Machine-learning estimates, not calculations

At the estimated DFT-HSE06 level, S on O's site next to interstitial O in β-Ga2O3 in C2/m (remark: shallow levels aren't counted) shows a transition level (2+/4+) above E_v of 1.24 eV.

According to ML-predicted DFT-HSE06, Cd on Zr's site next to Hf on Si's site in ZrSiO4 in I41/amd (remark: shallow levels aren't counted) has a double acceptor level (2−/−) above E_v of 1.33 eV.